All values below are estimates from a machine-learned model of what the named method would give, not calculations or measurements. Some random noise has been added.

The surrogate HSE06 data give the pairwise binding energy for interstitial Mn and the Au_Si substitutional defect in adjacent positions in the SiGe, ordered as zinc blende (the real alloy is random) lattice (remark: all defects neutral) as 1.8 eV.
Turning to Ge with an interstitial Na atom sitting right next to substitutional F (remark: all defects neutral), the surrogate HSE06 pair binding energy amounts to 1.6 eV.
The surrogate HSE06 neutral binding energy (referenced to the two isolated neutral defects, positive if pairing is favoured) for the Pd_Si substitutional defect and substitutional Cu side by side in silicon is 1.07 eV.
Using surrogate HSE06, we find that the incremental interstitial binding energy for one C atom in an interstitial position held at the dopant-decorated vacancy Se2V in Ge (Fd-3m) (remark: all defects neutral) is 2.08 eV.
Modelling the nearest-neighbour pair of Al at an interstitial site and the Au_i defect in germanium (remark: all defects neutral) with surrogate HSE06, one finds that the pair binding energy is about 1.8 eV.
Next is interstitial C trapped by a cluster of one In substituted next to a vacancy in Si (Fd-3m), where surrogate HSE06 puts the neutral-interstitial binding energy at 5.06 eV.
At the surrogate HSE06 level, the binding energy (drop in energy from two distant neutral defects to one neutral pair) for a single Ru interstitial next to interstitial Mo in silicon is 0.9 eV.
Note that the surrogate HSE06 neutral complex binding energy for one Zn atom in an interstitial position paired with an extra Pt atom between lattice sites at nearest-neighbour distance in Si is 0.9 eV.
Our surrogate HSE06 estimate of the defect-pair binding energy for the Sc-on-Ge substitution in the first coordination shell of B on the Si sublattice in SiGe, ordered as zinc blende (the real alloy is random) (remark: all defects neutral) is 1.0 eV.
System: a vacant site bordered by four Mg in substitutional positions in Si (Fd-3m) after capturing a single H interstitial; functional: surrogate HSE06; trap binding energy (last interstitial only, all species neutral, positive if trapped): 2.4 eV.
Estimated incremental interstitial binding energy for the defect in Si (Fd-3m) made by adding interstitial Ag to a complex of one vacancy and four Ga on adjoining lattice sites (remark: all defects neutral) (surrogate HSE06): 3.3 eV.
When an interstitial Zr atom adjacent to one Ag atom in an interstitial position in germanium is treated with surrogate HSE06, the neutral binding energy (referenced to the two isolated neutral defects, positive if pairing is favoured) is about 1.1 eV.
Entry for the first-neighbour pair formed by In at a site normally held by Ge and one Hf atom in place of a host Ge atom in SiGe, ordered as zinc blende (the real alloy is random): surrogate HSE06 pairing energy (isolated neutral defects minus neutral pair, positive if bound) = 0.27 eV.
